These calculated values have been blurred a little, so none is exact

crystal  case  theory  association energy (energy cost of separating the pair) for N(O)′ + H(i)• → (N(O)–H(i))× [eV]
m-hafnium dioxide  N–H complex (N(O)–H(i))  approximate HSE06  0.78